{"formula": "Ce1 Rb2 S4 Zn1", "sg": "Pn-3", "xc": "ML-DFT (r2SCAN)", "electron band mass [mₑ]": 33}
{"formula": "Mg3 O6 Te1", "sg": "P-3m1", "xc": "ML-DFT (r2SCAN)", "electron band mass [mₑ]": 0.4}
{"formula": "NaAlGeO4", "sg": "I-4", "xc": "ML-DFT (r2SCAN)", "electron band mass [mₑ]": 0.5}
{"formula": "C13H14N4S", "sg": "Pc", "xc": "ML-r2SCAN+rVV10", "electron band mass [mₑ]": 6}
{"formula": "As2 Cl1 Cu1", "sg": "R3m", "xc": "ML-r2SCAN+rVV10", "electron band mass [mₑ]": 0.4}
{"formula": "K5NdO4", "sg": "Pmmn", "xc": "ML-r2SCAN+rVV10", "electron band mass [mₑ]": 0.5}
{"formula": "Ga1 Ni7 S2 Sb7 Se14", "sg": "P212121", "xc": "ML-r2SCAN+rVV10", "electron band mass [mₑ]": 0.8}
{"formula": "Cl24 Cs3 Mn4 Rh4 Tl1", "sg": "P213", "xc": "ML-r2SCAN+U+rVV10", "electron band mass [mₑ]": 11}